Crystal, Symmetry, Method, Result
FrSmTiFeTe3, "Cc, #9", ML-DFT-r2SCAN, electronic permittivity by r2SCAN 10
Ba2YBiO6, Fm-3m, ML-r²SCAN and r²SCAN+rVV10, electronic permittivity 4.3
Cd2P2O6, "R-3, #148", ML-r²SCAN and r²SCAN+rVV10, electronic permittivity 3.3
KP2HS6, "C2/c, #15", ML-DFT-r2SCAN, electronic permittivity by r2SCAN 4.1
CSnS2, "Pmc21, #26", ML-DFT-r2SCAN, electronic permittivity by r2SCAN 9
Ca2YPaO6, "R3, #146", ML-DFT-HSE06, electronic permittivity 3.6
Ba2BiNbO6, "I4/m, #87", ML-DFT-r2SCAN, electronic permittivity 5.4
CaCrGe(PO4)3, "R3c, #161", ML-DFT-HSE06, electronic permittivity 2.8